Surrogate-model predictions

We ran ML-HSE06 on an I_Si substitution beside Ag at a Si site in silicon and found that its binding energy for E_F pinned at mid-gap is 2.32 eV.
When a complex of one Sn atom in place of a host Ga atom and P on the N sublattice at nearest-neighbour separation in wurtzite GaN is calculated with ML-predicted HSE06, the fixed-charge binding energy (q = +1) is -0.06 eV.
We ran estimated HSE06 on the Co_i-N_i pair in 4H-SiC and found that its binding energy (positive if they attract) (Fermi level at mid-gap) is 1.41 eV.